# Learned estimates of DFT results (not calculations)

Formula; Functional; Remark; ε(0)
amorphous Al72Sr17Si11 oxynitride with 14% N; ML-DFT (r2SCAN); a learned potential made the glass; 9.1
amorphous Si42C24H34 (mass density 1.766 g cm⁻³); ML-DFT (r2SCAN); a learned potential made the glass; 6.85
amorphous Ba0.92Al0.08O0.934N0.07; ML-DFT (r2SCAN); a learned potential made the glass; 18.7
amorphous Al70P22Ti8 oxide; ML-DFT (r2SCAN); a learned potential made the glass; 7.7